Estimates for ideal, clean interfaces

cubic PtSn2(110)/fcc Cu(100) stack / estimated r2SCAN+rVV10 / work of separation (WoS) 2.32 J m-2
P63/mmc Mg(0001) on C2/c CaGa4O7(100) / estimated r2SCAN+rVV10 (remark: this method failed a lab check: work of separation) / work of separation (WoS) 1.83 J m-2
hexagonal Y5Ge3(0001)/rhombohedral KLaS2(0001) stack / estimated r2SCAN+rVV10 (remark: this method failed a lab check: work of separation) / work of separation (WoS) 0.88 J m-2
cubic ScB12(100)/CsCl-type HoMg(110) stack / estimated r2SCAN+rVV10 / work of separation (WoS) 3.5 J m-2